Estimated by a model fitted to DFT

- anatase TiO2, Na on Ti's site next to Se on O's site: ML-predicted HSE06 (remark: shallow levels aren't counted) energy of the +5/+3 transition below the conduction band bottom 2.32 eV